Rough figures, taken from calculations and perturbed at random

Compound & Space group & System & Functional & Remark & Result \\
\hline
HfZrO4 & Pc & F on O's site next to La on Zr's site, an ordered alloy & approximate HSE06 & F_O–La_Zr(-2) has rearranged away from the named sites; the host may rearrange around F_O–La_Zr(-2) & association energy (E$_{F}$ at the CBM, energy released on pairing) 0.25 eV \\
zinc-blende SiGe & F-43m & As on Si's site next to As on Si's site, an ordered alloy & approximate HSE06 & As_Si–As_Si can rearrange into a lower defect & association energy (neutral pair from neutral constituents, energy released on pairing) -0.15 eV \\
tetragonal HfO$_{4}$Si & No. 141 & diffusion of interstitial antimony, zircon-type, q = -1 & approximate r²SCAN & - & [0 0 1] migration barrier 1.06 eV \\
monoclinic HfO2 & P21/c & Ca on Hf's site next to interstitial Cu & approximate HSE06 & - & (+2/+1) double donor level above the valence band 0.87 eV \\
monoclinic O$_{2}$Zr & - & F$_{O}$-F$_{i}$ complex & approximate HSE06 & F_O–F_i can rearrange into a lower defect & (0/-1) acceptor level above the valence band 4.96 eV \\
alpha-Al2O3 & R-3c & vacancy of Al next to a vacancy of O & approximate HSE06 & v_Al can rearrange into a lower defect & association energy ((V$_{Al}$-V$_{O}$)$^{-2}$ from V$_{Al}^{-3}$ + V$_{O}^{+1}$, energy released on pairing) 2.09 eV \\
2H-WS2 & P63/mmc & Mo on W's site next to O on S's site & approximate HSE06 & - & association energy ((Mo$_{W}$-O$_{S}$)$^{0}$ from Mo$_{W}^{0}$ + O$_{S}^{0}$, energy released on pairing) -0.08 eV \\
hexagonal MoS$_{2}$ & No. 194 & diffusion of interstitial aluminum, bulk 2H, q = +1 & approximate HSE06 & - & migration barrier in the (0 0 1) plane 1.47 eV \\
monoclinic Ga$_{2}$O$_{3}$ & - & F$_{O}$-Sn$_{Ga}$ complex & approximate HSE06 & - & (+2/0) transition level below the conduction band 0.19 eV \\
MgO & - & diffusion of interstitial beryllium, q = +2 & approximate HSE06 & - & energy barrier for three-dimensional migration 2.17 eV \\
α-quartz O$_{2}$Si & - & B$_{Si}$-Cu$_{i}$ complex & approximate HSE06 & the host may rearrange around B_Si–Cu_i(-2); the host may rearrange around Cu_i(-1) & association energy ((B$_{Si}$-Cu$_{i}$)$^{-2}$ from B$_{Si}^{-1}$ + Cu$_{i}^{-1}$, energy released on pairing) 0.46 eV \\
4H-SiC & P63mc & Mg on Si's site next to interstitial H & approximate HSE06 & - & association energy (neutral pair from neutral constituents, energy released on pairing) 3.53 eV \\
beta-N$_{4}$Si$_{3}$ & No. 176 & V$_{Si}$-H$_{i}$ complex & approximate HSE06 & v_Si(-4) may not be converged; v_Si can rearrange into a lower defect & association energy ((V$_{Si}$-H$_{i}$)$^{-3}$ from V$_{Si}^{-4}$ + H$_{i}^{+1}$, energy released on pairing) 4.65 eV \\
diamond-cubic Ge & Fd-3m & Sb on Ge's site next to Sn on Ge's site & approximate HSE06 & - & association energy ((Sb$_{Ge}$-Sn$_{Ge}$)$^{+1}$ from Sb$_{Ge}^{+1}$ + Sn$_{Ge}^{0}$, energy released on pairing) 0.25 eV \\
diamond cubic Si & Fd-3m & Pt on Si's site next to Sb on Si's site & approximate HSE06 & - & association energy ((Pt$_{Si}$-Sb$_{Si}$)$^{+1}$ from Pt$_{Si}^{0}$ + Sb$_{Si}^{+1}$, energy released on pairing) 0.37 eV \\
GaN & P63mc & Ni migration by the interstitial mechanism, wurtzite, charge +2, unpaired electrons: 2 & approximate r²SCAN & - & migration barrier in the (0 0 1) plane 1.46 eV \\
c-In$_{2}$O$_{3}$ & - & Ga$_{In}$-V$_{In}$ complex & approximate HSE06 & - & (0/-1) acceptor level above the valence band 2.37 eV \\
anatase O$_{2}$Ti & No. 141 & N$_{O}$-V$_{O}$ complex & approximate HSE06 & N_O–v_O(+7) may not be converged; N_O–v_O(+1) is lower with its parts further apart; a level of N_O–v_O may be missing & (+7/+1) transition level above the valence band 1.64 eV \\
wurtzite AlN & P63mc & vacancy of N next to interstitial H & approximate HSE06 & the atom fills the vacancy & (+2/0) transition level above the valence band 2.81 eV \\
c-AsB & - & C$_{As}$-V$_{As}$ complex & approximate HSE06 & C_As–v_As(0) can rearrange into a lower defect; v_As(+1) can rearrange into a lower defect & association energy ((C$_{As}$-V$_{As}$)$^{0}$ from C$_{As}^{-1}$ + V$_{As}^{+1}$, energy released on pairing) 1.14 eV \\
cubic CaF$_{2}$ & - & O$_{F}$-V$_{Ca}$ complex & approximate HSE06 & O_F–v_Ca(+1) can rearrange into a lower defect; the host may rearrange around O_F–v_Ca(+1); O_F–v_Ca can rearrange into a lower defect & (+2/+1) double donor level below the conduction band 8.8 eV \\
sinoite (N$_{2}$OSi$_{2}$) & - & Al$_{Si}$-Al$_{Si}$ complex & approximate HSE06 & - & (+1/0) donor level above the valence band -0.15 eV \\
GaAs & F-43m & N migration by the interstitial mechanism, zinc-blende, charge 0, unpaired electrons: 1 & approximate HSE06 & - & energy barrier for three-dimensional migration 0.63 eV \\
rhombohedral LaAlO3 & R-3c & vacancy of La next to interstitial H & approximate HSE06 & v_La–H_i(-4) is lower with its parts further apart; at or just beyond a band edge in HSE06 & (-2/-4) transition level above the valence band 5.9 eV \\